Q: What does ML-r²SCAN give for a-SiO2/a-HfO2 (oxide layer: 50% Tc + 50% Zr) (remark: a learned potential made the glass; this method failed a lab check; the HfO2 is largely crystalline)?
A: The threshold shift is -0.204 V.

Q: What does ML-r²SCAN give for a-SiO2/a-HfO2 (oxide layer: 50% Sc + 50% Nb) (remark: a learned potential made the glass; this method failed a lab check; the HfO2 is largely crystalline)?
A: The threshold shift is -0.106 V.

Q: What does ML-r²SCAN give for the a-SiO2/rhodium oxide/a-HfO2 heterostructure (remark: a learned potential made the glass; this method failed a lab check; the HfO2 is largely crystalline)?
A: The threshold shift is -0.359 V.

Task: estimate the ML-r²SCAN result for a-SiO2/a-HfO2 (oxide layer: 75% Ta + 25% Ba) (remark: a learned potential made the glass; this method failed a lab check; the HfO2 is largely crystalline).
Answer: threshold shift -0.550 V

Q: What does ML-r²SCAN give for the a-SiO2/a-HfO2 heterostructure with a ternary oxide interlayer of 50 cation% Tc and 50 cation% Sn at a cation sheet density of 3.6×10¹⁴ cm⁻² (remark: a learned potential made the glass; this method failed a lab check; the HfO2 is largely crystalline)?
A: The threshold shift is -0.101 V.

Task: estimate the ML-r²SCAN result for a-SiO2/a-HfO2 (oxide layer: 75% Ca + 25% Th) (remark: a learned potential made the glass; this method failed a lab check; the HfO2 is largely crystalline).
Answer: threshold shift -0.771 V

Task: estimate the ML-r²SCAN result for a-SiO2/a-HfO2 (oxide layer: 50% Eu + 50% Lu) (remark: a learned potential made the glass; this method failed a lab check; the HfO2 is largely crystalline).
Answer: threshold shift -0.353 V

Q: What does ML-r²SCAN give for a-SiO2/a-HfO2 (oxide layer: 50% Ca + 50% Ta) (remark: a learned potential made the glass; this method failed a lab check; the HfO2 is largely crystalline)?
A: The threshold shift is -0.472 V.